Surrogate-model predictions

{"compound": "monoclinic HfO₂", "system": "hydrogen-zirconium pair (Hᵢ–Zr_Hf)", "method": "estimated HSE06 hybrid DFT", "binding energy of the complex for neutral defects (> 0 is attractive) [eV]": 0.21}